C8H7BrO2Ru (P-1), at 300 K
functional: ML-r²SCAN+rVV10
lattice thermal conductivity without isotope scattering: 1.6 W/mK

Ca3Si2P4 (P21/c)
functional: ML-r²SCAN+rVV10
direction-averaged phonon thermal conductivity of the isotopically pure crystal at 300 K from the Boltzmann transport equation with r2SCAN: 7 W/mK

Zn3BeSe4 (R3m)
functional: ML-r²SCAN+rVV10
direction-averaged phonon thermal conductivity of the isotopically pure crystal at 300 K from the Boltzmann transport equation with r2SCAN: 16 W/mK

ScMn2InCu2Te2S3 (Pnma), temperature: 300
functional: ML-DFT-r2SCAN
direction-averaged phonon thermal conductivity of the isotopically pure crystal at 300 K from the Boltzmann transport equation with r2SCAN: 0.8 W/mK

BiO(NO3) (P21/m), at 300 K
functional: ML-DFT-r2SCAN
lattice thermal conductivity without isotope scattering: 1.3 W/mK

Nb4SnPbO12 (P-1), temperature: 300
functional: ML-DFT-r2SCAN
direction-averaged phonon thermal conductivity of the isotopically pure crystal at 300 K from the Boltzmann transport equation with r2SCAN: 1.8 W/mK

K2Ca2CoCu2H12Ir (P-3m1), at 300 K
functional: ML-DFT-r2SCAN
lattice thermal conductivity without isotope scattering: 2.8 W/mK

Cu2SiTe2S (Cmc21)
functional: ML-DFT-r2SCAN
direction-averaged phonon thermal conductivity of the isotopically pure crystal at 300 K from the Boltzmann transport equation with r2SCAN: 5 W/mK

Ba5In2Sb6 (Pbam)
functional: ML-r²SCAN+rVV10
direction-averaged phonon thermal conductivity of the isotopically pure crystal at 300 K from the Boltzmann transport equation with r2SCAN: 1.4 W/mK

K6Na3Al3Sb8As2 (I213)
functional: ML-r²SCAN+rVV10
direction-averaged phonon thermal conductivity of the isotopically pure crystal at 300 K from the Boltzmann transport equation with r2SCAN: 0.6 W/mK

ordered Cs1.5K0.25Rb0.25ZnSn (Fdd2), at 300 K
functional: ML-DFT-r2SCAN
lattice thermal conductivity without isotope scattering: 0.28 W/mK

KYMg2S4 (P-3m1)
functional: ML-DFT-r2SCAN
direction-averaged phonon thermal conductivity of the isotopically pure crystal at 300 K from the Boltzmann transport equation with r2SCAN: 8 W/mK

MgSn2WO6 (R3), at 300 K
functional: ML-DFT-r2SCAN
lattice thermal conductivity without isotope scattering: 4 W/mK

Ba3In2WO9 (P3), at 300 K
functional: ML-DFT-r2SCAN
lattice thermal conductivity without isotope scattering: 2.4 W/mK

Y2Sb2S3 (R-3m), at 300 K
functional: ML-r²SCAN+rVV10
lattice thermal conductivity without isotope scattering: 4 W/mK

Na2TiI6O18 (R-3), at 300 K
functional: ML-DFT-r2SCAN
lattice thermal conductivity without isotope scattering: 1.3 W/mK